{"formula": "amorphous Fe81Os19 oxide", "xc": "ML-r2SCAN+rVV10", "remark": "a learned potential made the glass", "density [g/cm³]": 6.15}
{"formula": "BC4", "sg": "No. 12", "case": "(010) face", "xc": "ML-DFT (r2SCAN)", "work function [eV]": 4.99}
{"formula": "Sr0.5Ba0.5TiO3/KTaO3 heterojunction, (001) orientation, at the in-plane lattice constant of SrTiO3", "xc": "an ML model of a dielectric-dependent hybrid + SOC", "remark": "this method failed a lab check", "hole barrier from the first layer into the second [eV]": 0.54}
{"formula": "Hf4Al13", "sg": "No. 12", "case": "neutral Al vacancy defect, Al-rich", "xc": "ML-DFT (r2SCAN)", "formation energy [eV]": 1.23}
{"formula": "non-crystalline Ge7Sb79Te14 (at.%)", "xc": "ML-r2SCAN+rVV10", "remark": "a learned potential made the glass", "density [g/cm³]": 6.08}
{"formula": "YBi", "sg": "Pm-3m", "case": "(110) surface", "xc": "ML-DFT (r2SCAN)", "work function [eV]": 3.70}
{"formula": "amorphous Ga14Sb28Se27S31", "xc": "ML-r2SCAN with HSE06's shift", "remark": "a learned potential made the glass; this method failed a lab check", "predicted Tauc gap [eV]": 1.38}
{"formula": "Li3LaN2", "sg": "No. 26", "case": "(120) face", "xc": "ML-DFT (r2SCAN)", "ionization energy [eV]": 2.42}
{"formula": "Rb2PdC2", "sg": "P-3m1", "case": "at 300 K", "xc": "ML-DFT (r2SCAN)", "isotopically pure lattice thermal conductivity [W/(m K)]": 5.6}
{"formula": "K3NaLi4Al8Te16", "sg": "Cc", "case": "carriers: both", "xc": "ML-HSE06 with spin-orbit coupling where it matters, over all directions", "mean electron effective mass [m_e]": 0.52}
{"formula": "Tl6SiSn2Hg3Te12", "sg": "No. 140", "xc": "ML-hybrid DFT (HSE06)", "predicted band gap [eV]": 0.71}
{"formula": "VO2", "sg": "No. 136", "case": "Va_O migration, ion charge: -2, path: the easiest", "xc": "ML-r2SCAN+U on a learned potential's paths", "migration barrier [eV]": 0.68}
{"formula": "Mg(0001)/rock salt-structured VC(110) stack", "xc": "ML-r2SCAN+rVV10", "remark": "this method failed a lab check", "work of separation [J/m²]": 3.02}
{"formula": "Nb18AsPO50", "sg": "No. 5", "xc": "ML-DFT (r2SCAN)", "electronic permittivity by r2SCAN": 5.12}
{"formula": "C16H19BrO3", "sg": "P-1", "xc": "ML-hybrid DFT (HSE06)", "predicted band gap [eV]": 4.37}
{"formula": "Y3Ta2Te", "sg": "Immm", "case": "(103) surface", "xc": "ML-r2SCAN+rVV10", "surface energy [J/m2]": 1.15}
{"formula": "Li2MnSi2O6", "sg": "Fdd2", "case": "(110) surface", "xc": "ML-RPBE", "adsorption energy of OH by RPBE [eV]": -0.16}
{"formula": "PbZrO3/LaGaO3 heterojunction, (001) orientation, at the in-plane lattice constant of K0.5Ag0.5TaO3", "xc": "an ML model of a dielectric-dependent hybrid + SOC", "remark": "this method failed a lab check", "hole barrier from the first layer into the second [eV]": 0.90}
{"formula": "Cu3SiO5", "sg": "P42/mnm", "xc": "ML-DFT (r2SCAN)", "remark": "without LO-TO splitting", "highest zone-center phonon frequency [cm-1]": 955}
{"formula": "Ca(AsF6)(BF4)", "sg": "No. 62", "case": "substitutional N on the Ca site", "xc": "ML-DD-RSH-CAM", "remark": "further charges may be stable", "transition level above valence band (0/-1) [eV]": 8.12}
{"formula": "Th4Zr4Al2P3AuN3", "sg": "No. 194", "xc": "ML-DFT (r2SCAN)", "predicted band gap [eV]": 0.00}
{"formula": "monolayer ZrSe2 on NbN(100)", "xc": "ML-r2SCAN+rVV10 with HSE06 band edges", "remark": "this method failed a lab check", "electron barrier [eV]": 0.21}
{"formula": "Rb2Zn3", "sg": "I4/mmm", "xc": "ML-DFT (r2SCAN)", "formation energy [eV/atom]": 0.02}
{"formula": "AgGaSe2", "sg": "I-42d", "case": "Co on Se's site, in the growth that favours it most", "xc": "ML-r2SCAN with HSE06 band edges", "remark": "further charges may be stable", "formation energy with Fermi level in mid gap [eV]": 2.14}
{"formula": "Cs3CdI5", "sg": "No. 62", "xc": "ML-r2SCAN+rVV10", "remark": "without LO-TO splitting", "highest zone-center phonon frequency [cm-1]": 158}
{"formula": "PbSn0.75Hf0.25O3/BaSnO3 heterojunction, (001) orientation, at the in-plane lattice constant of BaSnO3", "xc": "an ML model of a dielectric-dependent hybrid + SOC", "remark": "this method failed a lab check", "hole barrier from the first layer into the second [eV]": 0.99}
{"formula": "Fm-3m CaF2(110) deposited on R-3c Al2O3(11-23)", "xc": "ML-r2SCAN+rVV10 with HSE06 band edges", "valence offset (film less substrate) [eV]": -2.31}
{"formula": "Ag2PbTe3", "sg": "No. 44", "case": "single Pb ↔ Te site swap, charge: 0", "xc": "ML-DFT (r2SCAN)", "energy to exchange two nearby atoms [eV]": 0.93}
{"formula": "C14H19N3", "sg": "No. 4", "xc": "ML-r2SCAN+rVV10", "mean electron effective mass [m_e]": 5.4}
{"formula": "high-temperature monoclinic BiPO4", "case": "substitutional Zr on the Bi site", "xc": "ML-r2SCAN with HSE06 band edges", "remark": "further charges may be stable", "transition level above valence band (+1/0) [eV]": 3.56}
{"formula": "non-crystalline (Al2O3)0.9(K2O)0.06(Ga2O3)0.04", "xc": "ML-r2SCAN+rVV10", "remark": "a learned potential made the glass", "Young's modulus [GPa]": 141}
{"formula": "bilayer Sb2Te2S", "xc": "ML-r2SCAN+rVV10", "remark": "this method failed a lab check", "work of separation [J/m²]": 0.309}